Wherever a method is named below, the value is a machine-learned estimate of what it would give, not a calculation or measurement. Some random noise has been added.

If estimated HSE06 is used for the complex formed when the Li interstitial joins a monovacancy with two Se substituted in its first shell in germanium (remark: all defects neutral), the resulting interstitial-to-cluster binding energy is 1.6 eV.
For one Ag atom in an interstitial position as a nearest neighbour of the B_Ge substitutional defect in SiGe, ordered as zinc blende (the real alloy is random) (remark: all defects neutral), we find the estimated HSE06 binding energy to be 1.1 eV.
Q: What is the estimated HSE06 binding energy (cost of moving the two defects far apart, all species neutral) for a defect pair in SiGe with Fe at a site normally held by Si next to Nb on the Si sublattice? A: 1.67 eV.
Evaluating the neutral-pair binding energy for Hf occupying one Si site next to a single Sn atom replacing Si in silicon with estimated HSE06 gives about 0.6 eV.
Estimated HSE06 | a single W interstitial trapped by the Bi3V complex in silicon | incremental binding energy (separate cluster and interstitial minus the combined complex, all neutral) | 1.27 eV
